Surrogate-model predictions

ML-estimated r2SCAN+rVV10 predicts that a film of fcc gold (110) on ferroelectric orthorhombic hafnium oxide (110) (remark: this method failed a lab check: work of separation) has a work of separation W<sub>sep</sub> of 1.2 J/m2.
ML-estimated r2SCAN+rVV10 gives a film of cubic iridium (100) on hexagonal PtSb (10-11) a work of separation W<sub>sep</sub> of 3.3 J/m2.
ML-estimated r2SCAN+rVV10 gives a film of tetragonal titanium hydride (101) on cubic lead selenide (100) (remark: this method failed a lab check: work of separation) a work of separation W<sub>sep</sub> of 0.7 J/m2.
ML-estimated r2SCAN+rVV10 gives palladium (001)/zinc gallate (001) (remark: this method failed a lab check: a work of adhesion's change between two substrates) a work of separation W<sub>sep</sub> of 1.5 J/m2.
ML-estimated r2SCAN+rVV10 predicts that a film of cubic neodymium hexaboride (111) on rock-salt thorium monoselenide (100) has a work of separation W<sub>sep</sub> of 1.5 J/m2.
ML-estimated r2SCAN+rVV10 gives a film of cubic ZrIr<sub>3</sub> (100) on hexagonal tungsten diselenide (0001) (remark: this method failed a lab check: work of separation) a work of separation W<sub>sep</sub> of 1.6 J/m2.
ML-estimated r2SCAN+rVV10 gives a film of rhombohedral MgB<sub>9</sub>N (0001) on cubic zirconia (111) a work of separation W<sub>sep</sub> of 1.4 J/m2.
ML-estimated r2SCAN+rVV10 predicts that a film of hexagonal vanadium aluminum carbide (10-10) on rhombohedral zirconium dichloride (0001) (remark: this method failed a lab check: work of separation) has a work of separation W<sub>sep</sub> of 0.2 J/m2.
ML-estimated r2SCAN+rVV10 gives a film of tetragonal cobalt distannide (100) on hexagonal molybdenum ditelluride (0001) (remark: this method failed a lab check: work of separation) a work of separation W<sub>sep</sub> of 0.5 J/m2.
ML-estimated r2SCAN+rVV10 gives a film of hexagonal rhenium (10-11) on tetragonal Ta<sub>5</sub>Ge<sub>3</sub> (110) a work of separation W<sub>sep</sub> of 5.6 J/m2.
ML-estimated r2SCAN+rVV10 gives a film of half-Heusler TaRuSb (110) on tetragonal InGaSb<sub>2</sub> (100) [zincblende (110)] a work of separation W<sub>sep</sub> of 2.3 J/m2.
ML-estimated r2SCAN+rVV10 gives a film of cubic LaMg<sub>2</sub> (100) on tetragonal Cu<sub>2</sub>CdSiTe<sub>4</sub> (001) (remark: this method failed a lab check: work of separation) a work of separation W<sub>sep</sub> of 2.1 J/m2.